Surrogate-model predictions

formula	case	theory	binding energy (positive if they attract) (Lu_Hf(0) + Sc_Hf(+1) → Lu_Hf–Sc_Hf(+1)) [eV]
polar orthorhombic HfO2	Lu on Hf's site next to Sc on Hf's site	ML-predicted HSE06	0.85